Output of a DFT surrogate for known or invented materials (not simulated directly):

In0.4375Al0.25Ga0.3125As0.5P0.5/ZnSe on GaAs(001) was studied in ML-HSE06+SOC (remark: this method failed a lab check), where its electron barrier from the first layer into the second equals 0.0 eV.

Within ML-r2SCAN with hybrid band edges, the amorphous Si0.5Ta0.5O1.93N0.21–InGaSb2 interface (remark: a learned potential made the glass; this method failed a lab check) is found to have an electron barrier of 2.4 eV.

Within ML-hybrid DFT (HSE06), Bi2Ni2Ti5B4O21 (R-3, #148) is found to have an electronic permittivity of 4.9.

Within an ML model of a learned potential, glassy Ge14As16Si5Te52Se13 is found to have a density of 4.9 g/cm³.

the Ru (10-10)/PtTe2 monolayer junction was studied in ML-r2SCAN+rVV10 with HSE06 band edges (remark: this method failed a lab check), where its electron barrier equals 1.1 eV.

Within ML-DFT (r2SCAN), MgNi in contact with amorphous ZrO2 (remark: a learned potential made the glass; this method failed a lab check) is found to have an effective work function of 3.6 eV.

Within ML-DFT (r2SCAN), Te and Mn on each other's sites in Mn5TeS4 (I-4m2) (charge: 0) is found to have an energy to exchange two nearby atoms of 4.7 eV.

Within ML-PBE0, DyNdO3 (Pnma, #62) is found to have a static permittivity of 32.